Neural-network predictions for real and hypothetical materials (not first-principles results).

- film of Pb(111) on matlockite-type LaOBr(001): ML-r2SCAN+rVV10 (remark: this method failed a lab check) interface separation energy 0.2 J/m²
- CuPd(110) on O-ended PdCoO2(0001) (delafossite structure): ML-r2SCAN+rVV10 (remark: this method failed a lab check) interface separation energy 2.7 J/m²